However they are worded, all statements below give machine-learned estimates of the named method's results, not calculations or measurements. Some random noise has been added.

Density functional theory with ML-r²SCAN puts the relaxed film-substrate work of separation for Ag (111) in contact with C49-type TiSi2 (001) across an interface containing 4.9 atoms/nm² of F (remark: not checked against measurements) at 0.6 J m-2.
For the Pt (001)/C54-type TiSi2 (001) stack with 4.3 atoms/nm² of O between the layers (remark: this method has passed no lab check, and failed one on pairs that react), we find the ML-r2SCAN+rVV10 relaxed work of separation to be 4.03 J m-2.
Question: For an interface between Ir (fcc) and Si (111) containing the Hf interstitial (remark: an idealized interface), what is the segregation energy (minimum dopant energy over interface sites minus its energy within the semiconductor) in ML-r²SCAN? Answer: about -3.4 eV.
The predicted segregation energy (dopant energy at the best interface site minus that inside the semiconductor) for the Au_i defect at the plane of contact between TiB (relaxed from COD 9008946) and Si (110) (remark: an idealized interface), using ML-r²SCAN, is -2.1 eV.
According to ML-r²SCAN, the impurity-modified work of separation for Al3Sc (111) on ZrC (001) with 6.8 H atoms per square nanometre trapped beneath the film (remark: not checked against measurements) equals about 1.45 J m-2.
Checked the ML-r²SCAN segregation energy for a substitutional Ge atom located at the Si (001)/ZrVSi (relaxed from COD 9008332) boundary (remark: an idealized interface) and got 0.3 eV.
Note on a Na substitutional on Ge complexed with a Li substitutional on Ge ($\mathrm{Na_{Ge}}$–$\mathrm{Li_{Ge}}$) in tetragonal GeO$_2$: E$_b$ (neutral defects, energy cost of separating the pair) with ML-HSE is -0.9 eV.
The ML-HSE functional places the interstitial trapping energy for Si containing the Mn_i defect attached to a vacant site bordered by three S in substitutional positions (remark: all defects neutral) at 1.3 eV.
We report the ML-r²SCAN segregation energy for one Sc atom in an interstitial position located at the Si (111)/Ga (α-gallium) boundary (remark: an idealized interface) as -2.86 eV.
Note on a substitutional P atom located at the Si (001)/Ga0.7La0.3O1.5 boundary (remark: an idealized interface; a learned potential made the glass): dopant segregation energy (best interface site relative to the semiconductor interior, negative if the interface is preferred) with ML-r²SCAN is about -0.7 eV.
For the YGa6/Si (001) heterointerface hosting an extra Ti atom between lattice sites (remark: an idealized interface), we find the ML-r²SCAN best-site segregation energy (interface minus semiconductor interior) to be about -0.6 eV.
For reference, the ML-r2SCAN+rVV10 relaxed work of separation (impurity left on the energetically preferred surface) for the Cr (110)/N-terminated Ti3AlN (001) interface after the addition of 5.9 atoms of N per square nanometre (remark: this method has passed no lab check, and failed one on pairs that react) is 2.01 J m-2.
Modelling the Ru (0001)/tetragonal zirconia-type HfO2 (001) junction incorporating C at a coverage of 0.42 ML (remark: this method failed a lab check: a work of adhesion's change between two substrates) with ML-r2SCAN+rVV10, one finds that the impurity-modified work of separation is about 1.3 J m-2.
Result for interstitial Mn next to interstitial W in wurtzite AlN (P63mc), ML-HSE level, association energy (neutral pair from neutral constituents, positive means attraction): 1.92 eV.
